Neural-network predictions for known or invented materials.

YTeSe glass (atomic ratio Y:Te:Se = 23:19:58) by ML-r2SCAN+rVV10 (remark: a learned potential made the glass) → ρ 5.14 g/cm3
magnesium zinc arsenide MgZn3As3 [No. 44] by ML-DFT-r2SCAN → estimated energy band gap 0.00 eV